tetragonal Zn4Sn21Ge3Sb8Au28 [I4/mmm, #139] by ML-r2SCAN meta-GGA -> formation energy per atom -0.08 eV per atom